Estimates, from a fitted model

# ML-estimated formation enthalpy [eV/atom]; ML-estimated shear modulus [gigapascals]
TbTeBr: -1.8 15
Nd₂Mo₃O₁₂: -2.6 28
Eu0.71Ba0.29O: -3.1 50
NbCo: -0.18 80
Cd₂N₆ (P2₁/c, no. 14): 0.53 15
Ba0.05Sr0.95FeO2.979: -2.3 79
CoO₃: -0.63 30
Al₃Ni: -0.41 66
BN3: 0.02 19
Gd₃Pt₄: -1.1 40
NGe: -0.18 60
FeS₁.₂₆₃₅O₀.₀₆₆₅: -0.58 23
Ba₂YbNb₃O₁₁: -3.3 63
NdGa₂Br₉: -1.4 6.5
Dy2Te2O7: -2.5 40
Ca₁₀PtZn₆: -0.33 14
GeSbTe3: -0.13 15
Sc₅O₆: -3.5 90
I₂O₇: -0.14 24
SrTaN₂: -1.5 130
IrI3: -0.22 13
Ni₃I₄O (P2₁3, no. 198): -0.47 12
CaScAlCO₆: -3.1 64
TlAs (Pm-3m): 0.00 21
KYO₂ (R3̄m, no. 166): -3.1 55
Al₀.₈₃Ga₀.₁₇N: -1.5 120
Al₃NiTb₃: -0.56 44
EuCo (Pm3̄m, no. 221): -0.06 21
ordered AgSe₀.₅S₁.₅: -0.10 11
Er₃Fe₅O₁₂: -2.6 74
ReH₄AsO₄: -1.0 11
Eu5CdPb3: -0.67 20